Surrogate-model predictions

monoclinic HfO2, complex of a Sc_Hf substitution and Te replacing an O atom by ML-predicted HSE06 (remark: shallow levels aren't counted) → location of ε(-1/-3) above the valence band edge 5.65 eV